{"formula": "P63/mmc MoTe2(0001) on R-3 MgPSe3(0001)", "xc": "ML-r²SCAN+rVV10 with HSE06 band edges", "conduction offset (film less substrate) [eV]": -0.28}
{"formula": "VKFr2O4", "sg": "R3m, rhombohedral", "xc": "ML-r²SCAN", "distance to the next conduction band [eV]": 0.11}
{"formula": "Ga2AgCa2", "sg": "C2/m, monoclinic", "xc": "ML-r²SCAN", "hydrostatic bulk modulus [GPa]": 47}
{"formula": "MnTiVO4", "sg": "P4122", "xc": "ML-r²SCAN+U shifted to the HSE06 gap", "onset of direct absorption at 10 per μm [eV]": 2.35}
{"formula": "Sr2Cr14Co8B7Rh", "sg": "P4mm, tetragonal", "xc": "ML-r²SCAN", "largest spin moment within a sphere [μB]": 2.16}
{"formula": "Sr2NbN3", "sg": "C2/c", "case": "at 300 K", "xc": "ML-r²SCAN", "lattice thermal conductivity (c) [W/(m K)]": 2.34}
{"formula": "AgAc3S2", "sg": "P4/nmm, tetragonal", "xc": "ML-r²SCAN+rVV10", "absorption of a small sphere in water (400 to 700 nm) [μm²/μm³]": 34.2}
{"formula": "K2TeO3", "sg": "P321, trigonal", "xc": "ML-r²SCAN + spin-orbit coupling", "conduction spin splitting [meV]": 0.5}
{"formula": "Ca2SrP2", "sg": "P21/m, monoclinic", "case": "calculated at 300 K", "xc": "ML-r²SCAN+rVV10", "frequency below which heat is carried (50%) [cm-1]": 46.2}
{"formula": "PdS", "sg": "P42/m, tetragonal", "case": "substitutional Se impurity at the S site, under the most favorable growth conditions for the defect", "xc": "ML-r²SCAN with HSE06 band edges", "remark": "further charges may be stable", "formation energy with Fermi level at valence band top (charge 0) [eV]": 0.15}
{"formula": "TaLi3Rb4K2As2O12", "sg": "P21/m, monoclinic", "case": "calculated at 300 K", "xc": "ML-r²SCAN", "median lifetime (heat carriers) [ps]": 3.18}
{"formula": "SeAs6F", "sg": "Pnma, orthorhombic", "xc": "ML-r²SCAN+rVV10", "volume [Å³ per atom]": 24.5}
{"formula": "melt-quenched amorphous Sb13Al11Se49Te27", "xc": "ML-r²SCAN+rVV10", "remark": "a learned potential made the glass", "mean coordination": 2.6}
{"formula": "V2InCa", "sg": "P3m1, trigonal", "xc": "ML-r²SCAN", "transverse sound speed [km/s]": 2.49}
{"formula": "Ba2NpSe2S2", "sg": "I4/mmm", "xc": "ML-r²SCAN+rVV10 and r²SCAN", "electron polaron binding [meV]": 69}
{"formula": "interface between Pd(001) and Mo2C(111)", "xc": "ML-r²SCAN+rVV10", "remark": "this method failed a lab check", "work of adhesion (at most twice the metal's surface energy) [J/m²]": 3.98}
{"formula": "RuIr4Ni3BrO10", "sg": "P4/nmm, tetragonal", "xc": "ML-r²SCAN+U+rVV10", "interband ε2 (1 eV)": 7.9}
{"formula": "Bi3Zr4", "sg": "C2/m, monoclinic", "xc": "ML-r²SCAN", "volume [Å³ per atom]": 25.2}
{"formula": "Fe6WSi", "sg": "P4/mmm, tetragonal", "xc": "ML-r²SCAN", "magnetisation [T]": 1.560}
{"formula": "Cu2PrSi2", "sg": "I4/mmm, tetragonal", "xc": "ML-r²SCAN", "interband ε2 (0.75 eV)": 16.2}
{"formula": "CsPbScCl6", "sg": "P-31c", "xc": "ML-r²SCAN+rVV10 shifted to the HSE06 gap", "refractive index at 589 nm (across c)": 1.80}
{"formula": "Ag2MgGeSe4", "sg": "I222, orthorhombic", "xc": "ML-r²SCAN+rVV10", "elastic constant (C11) [GPa]": 63}
{"formula": "PuY2K3Se6", "sg": "C2/m, monoclinic", "xc": "ML-r²SCAN+rVV10 shifted to the HSE06 gap", "refractive index at long wavelengths": 2.16}
{"formula": "MgLiO2", "sg": "Cmcm, orthorhombic", "case": "calculated at 300 K", "xc": "ML-r²SCAN", "lattice thermal conductivity (c) [W/(m K)]": 13.7}